Approximate values from a learned model (not simulated directly).

Q: What does ML-r²SCAN with HSE06's shift give for 60.1SiO2-24.3PbO-9.2Y2O3-6.4Al2O3 glass (mol%) (remark: a learned potential made the glass; this method failed a lab check)?
A: The estimated Tauc bandgap Eg is 4.7 eV.

Task: estimate the ML-r²SCAN with HSE06's shift result for 53.3BaO-18.3Ga2O3-28.4PbO glass (mol%) (remark: a learned potential made the glass; this method failed a lab check).
Answer: estimated Tauc bandgap Eg 3.1 eV

Q: What does ML-r²SCAN with HSE06's shift give for 65.5HfO2-19Ta2O5-15.5TiO2 glass (mol%) (remark: a learned potential made the glass; this method failed a lab check)?
A: The estimated Tauc bandgap Eg is 4.5 eV.

Task: estimate the ML-r²SCAN with HSE06's shift result for amorphous Ti58Sr35Ta7 oxide (remark: a learned potential made the glass; this method failed a lab check).
Answer: estimated Tauc bandgap Eg 4.4 eV

Task: estimate the ML-r²SCAN with HSE06's shift result for 42ZrO2-39TeO2-15ZnO-4HfO2 glass (mol%) (remark: a learned potential made the glass; this method failed a lab check).
Answer: estimated Tauc bandgap Eg 4.0 eV

Q: What does ML-r²SCAN with HSE06's shift give for amorphous Al89Ge11 oxynitride with 7% N (remark: a learned potential made the glass; this method failed a lab check)?
A: The estimated Tauc bandgap Eg is 4.8 eV.

Task: estimate the ML-r²SCAN with HSE06's shift result for Sb14La63Se23 glass (remark: a learned potential made the glass; this method failed a lab check).
Answer: estimated Tauc bandgap Eg 2.3 eV

Task: estimate the ML-r²SCAN with HSE06's shift result for amorphous Sn78Ga18Ge4 oxide (remark: a learned potential made the glass; this method failed a lab check).
Answer: estimated Tauc bandgap Eg 2.3 eV

Q: What does ML-r²SCAN with HSE06's shift give for 87.6TiO2-12.4Al2O3 glass (mol%) (remark: a learned potential made the glass; this method failed a lab check)?
A: The estimated Tauc bandgap Eg is 4.1 eV.

Q: What does ML-r²SCAN with HSE06's shift give for Ge34As13S28Se25 glass (remark: a learned potential made the glass; this method failed a lab check)?
A: The estimated Tauc bandgap Eg is 1.4 eV.

Task: estimate the ML-r²SCAN with HSE06's shift result for Sb17Ga18Se33Te32 glass (remark: a learned potential made the glass; this method failed a lab check).
Answer: estimated Tauc bandgap Eg 1.0 eV

Q: What does ML-r²SCAN with HSE06's shift give for 77TiO2-14GeO2-9HfO2 glass (mol%) (remark: a learned potential made the glass; this method failed a lab check)?
A: The estimated Tauc bandgap Eg is 4.1 eV.

Task: estimate the ML-r²SCAN with HSE06's shift result for 63.7ZnO-24.6ZrO2-11.7Ta2O5 glass (mol%) (remark: a learned potential made the glass; this method failed a lab check).
Answer: estimated Tauc bandgap Eg 4.4 eV

Q: What does ML-r²SCAN with HSE06's shift give for amorphous Ga24As34In8Se34 (remark: a learned potential made the glass; this method failed a lab check)?
A: The estimated Tauc bandgap Eg is 1.2 eV.

Q: What does ML-r²SCAN with HSE06's shift give for Ge20Te68Se12 glass (remark: a learned potential made the glass; this method failed a lab check)?
A: The estimated Tauc bandgap Eg is 0.7 eV.

Task: estimate the ML-r²SCAN with HSE06's shift result for 84TiO2-13ZrO2-3SiO2 glass (mol%) (remark: a learned potential made the glass; this method failed a lab check).
Answer: estimated Tauc bandgap Eg 4.1 eV

Q: What does ML-r²SCAN with HSE06's shift give for amorphous Si85B15 oxynitride with 51% N (remark: a learned potential made the glass; this method failed a lab check)?
A: The estimated Tauc bandgap Eg is 5.0 eV.

Task: estimate the ML-r²SCAN with HSE06's shift result for amorphous B70Y22Si8 oxide (remark: a learned potential made the glass; this method failed a lab check).
Answer: estimated Tauc bandgap Eg 6.8 eV

Task: estimate the ML-r²SCAN with HSE06's shift result for 80BaO-20PbO glass (mol%) (remark: a learned potential made the glass; this method failed a lab check).
Answer: estimated Tauc bandgap Eg 2.9 eV

Q: What does ML-r²SCAN with HSE06's shift give for amorphous Ge55As13Ta32 (remark: a learned potential made the glass; this method failed a lab check)?
A: The estimated Tauc bandgap Eg is 1.8 eV.

Task: estimate the ML-r²SCAN with HSE06's shift result for 59.5Ta2O5-34.7ZrO2-5.8Bi2O3 glass (mol%) (remark: a learned potential made the glass; this method failed a lab check).
Answer: estimated Tauc bandgap Eg 4.6 eV

Task: estimate the ML-r²SCAN with HSE06's shift result for 60.1SiO2-28Al2O3-11.9B2O3 glass (mol%) (remark: a learned potential made the glass; this method failed a lab check).
Answer: estimated Tauc bandgap Eg 6.6 eV

Q: What does ML-r²SCAN with HSE06's shift give for amorphous Ta82Y18 oxide (remark: a learned potential made the glass; this method failed a lab check)?
A: The estimated Tauc bandgap Eg is 4.7 eV.

Q: What does ML-r²SCAN with HSE06's shift give for Mg8Se37Te55 glass (remark: a learned potential made the glass; this method failed a lab check)?
A: The estimated Tauc bandgap Eg is 0.7 eV.

Task: estimate the ML-r²SCAN with HSE06's shift result for 39Al2O3-38Na2O-23B2O3 glass (mol%) (remark: a learned potential made the glass; this method failed a lab check).
Answer: estimated Tauc bandgap Eg 5.4 eV

Task: estimate the ML-r²SCAN with HSE06's shift result for In15Se49Te36 glass (remark: a learned potential made the glass; this method failed a lab check).
Answer: estimated Tauc bandgap Eg 0.8 eV

Task: estimate the ML-r²SCAN with HSE06's shift result for 63TiO2-26HfO2-11SiO2 glass (mol%) (remark: a learned potential made the glass; this method failed a lab check).
Answer: estimated Tauc bandgap Eg 4.2 eV

Q: What does ML-r²SCAN with HSE06's shift give for 63SiO2-37ZrO2 glass (mol%) (remark: a learned potential made the glass; this method failed a lab check)?
A: The estimated Tauc bandgap Eg is 5.8 eV.

Task: estimate the ML-r²SCAN with HSE06's shift result for As28Fe16Se40Te16 glass (remark: a learned potential made the glass; this method failed a lab check).
Answer: estimated Tauc bandgap Eg 1.3 eV

Task: estimate the ML-r²SCAN with HSE06's shift result for amorphous W53Te25C15Nb7 oxide (remark: a learned potential made the glass; this method failed a lab check).
Answer: estimated Tauc bandgap Eg 3.8 eV

Q: What does ML-r²SCAN with HSE06's shift give for amorphous Zr79Hf21 oxynitride with 30% N (remark: a learned potential made the glass; this method failed a lab check)?
A: The estimated Tauc bandgap Eg is 3.4 eV.

Task: estimate the ML-r²SCAN with HSE06's shift result for 74.2TiO2-25.8Sc2O3 glass (mol%) (remark: a learned potential made the glass; this method failed a lab check).
Answer: estimated Tauc bandgap Eg 4.2 eV